At the ML-r²SCAN+rVV10 level, Be10ZnTe9Se2 (I41/amd, tetragonal) shows a bulk modulus of 62 GPa.
According to ML-HSE06 + spin-orbit coupling, a HgMgS (Hg content 31.25%)/In0.125Al0.5625Ga0.3125P heterostructure, coherently strained to (110)-oriented GaAs (remark: this method failed a lab check) has an electron barrier from the first layer into the second of 0.53 eV.
According to ML-r²SCAN+rVV10, SiNi2TePd5 (Immm, orthorhombic) has a shear modulus of 46.6 GPa.
According to ML-r2SCAN, YZn5 (P6/mmm, hexagonal) (remark: without LO-TO splitting) has a highest zone-center phonon of 244 cm-1.
According to ML-r²SCAN+U, Ta4VCu2MoO12 (Cm, monoclinic) has a shear modulus of 67 GPa.
According to ML-r2SCAN, a dilute Sr dopant in Ti (P63/mmc, hexagonal) has a heat of solution from its element of 3.34 eV.
According to ML-r²SCAN+rVV10 with HSE06 band edges, the Si_Ga defect in GaP (P63mc, hexagonal) (remark: further charges may be stable) has a transition level above valence band (+1/0) of 2.09 eV.
According to ML-r²SCAN+rVV10 with HSE06 band edges, P6/mmm BaAg5(11-21) on P-3m1 Rb2PtC2(11-20) (remark: this method failed a lab check) has an electron barrier of 0.52 eV.
According to ML-r²SCAN+U, NiAgGaF6 (P312, trigonal) has a hole mass of 8.7 m_e.
According to ML-r2SCAN, KAlSi4Te10 (I-4) (temperature: 300) has a mean lattice thermal conductivity with one isotope of each element at 300 K by the Boltzmann equation in r2SCAN of 0.240 W/(m K).
According to ML-HSE06, Al2GeBr8 (P42/mnm, tetragonal) has an electronic permittivity of 3.36.
At the ML-HSE06 level, MgCa7O8 (Cm, monoclinic) shows an estimated band gap of 5.42 eV.
According to ML-r2SCAN, Zr3Tl on amorphous HfSiO4 (remark: a learned potential made the glass) has a unrelaxed work of separation of 1.51 J/m².
At the ML-r²SCAN with HSE06 band edges level, O vacancy in H2LaIO6 (R3) (remark: further charges may be stable) shows a transition level above valence band (+1/0) of 1.88 eV.
According to ML-r²SCAN+U+rVV10, SrMg2Cl6 (P-31m, trigonal) has a shear modulus of 15.8 GPa.
At the ML-r²SCAN+rVV10 with HSE06 band edges level, Ta(110)/LaAlO3(10−10) (rhombohedral perovskite type) shows an electron barrier of 1.38 eV.
At the ML-r²SCAN+rVV10 level, Pb15H18ClLaO4S (P21, monoclinic) shows a hole mass of 1.13 m_e.
At the ML-r²SCAN+U level, paired Mo-on-Mg and Mg-on-Mo antisites in Mg13FeMo6PO32 (P2/m, monoclinic) (charge: 0) shows an energy to exchange two nearby atoms of 1.53 eV.
According to ML-r2SCAN, La18In10Se21S21 (C2) has an electronic permittivity of 7.13.
At the ML-r2SCAN level, KSc4Zr3N8 (R-3m, rhombohedral) shows a shear modulus of 134 GPa.
According to ML-r²SCAN+rVV10 with HSE06 band edges, R-3m PdCoO2(01-12) on Ia-3 Lu2O3(110) (remark: this method failed a lab check) has an electron barrier of 3.21 eV.
According to ML-r²SCAN+U+rVV10, KNaFe2Br8 (P-1, triclinic) has a hole mass of 5.5 m_e.
According to ML-HSE06, MgZn2Cl6 (Pmmn, orthorhombic) has an estimated band gap of 5.69 eV.
At the ML-r²SCAN+rVV10 level, an Im-3m Ra(110)/R-3m YOF(0001) junction (remark: this method failed a lab check) shows a work of separation of 0.28 J/m².